* CsSi3P2 in Fdd2, Si on Cs's site: ML-DD-RSH-CAM (remark: further charges may be stable) (0/+) CTL above the VBM 0.95 eV
* Cd₅SeS₄ in R3m, fluorine dopant on a selenium site: ML-HSE06 (remark: further charges may be stable) (0/+) CTL above the VBM 1.67 eV
* ferroelectric orthorhombic ZrO₂, niobium dopant on a zirconium site: ML-r2SCAN with HSE06 band edges (remark: further charges may be stable) (0/+) CTL above the VBM 3.77 eV
* Al₄GaP₅ in Imm2, silver dopant on an aluminum site: ML-HSE06 (remark: further charges may be stable) (0/+) CTL above the VBM 0.18 eV
* Y8MnNi8Bi7 in F-43m, Ni on Mn's site: ML-r2SCAN with HSE06 band edges (remark: further charges may be stable) (0/+) CTL above the VBM 0.13 eV
* MgHg2Se3 in Imm2, P on Se's site: ML-HSE06 (remark: further charges may be stable) (0/+) CTL above the VBM 0.25 eV
* CdBi₂Se₄ in R3̄m, arsenic dopant on a selenium site: ML-HSE06 (remark: further charges may be stable) (0/+) CTL above the VBM 0.11 eV
* GePS in C222₁, germanium vacancy defect: ML-HSE06 (remark: further charges may be stable) (0/+) CTL above the VBM 0.45 eV